According to ML-DFT (r2SCAN), Zr3Co2Au [P4/mmm] has a shear modulus of 48.1 GPa.
According to ML-DFT (PBEsol), the (112) face of CaLaBC₂ [I4mm, #107] has a work function φ of 2.62 eV.